formula, symmetry, functional, ordinary index no at 589 nm (E ⊥ c)
tetragonal Na₂HgTeO₄, "I4/mmm, tetragonal", ML-r2SCAN shifted to the HSE06 gap, 2.32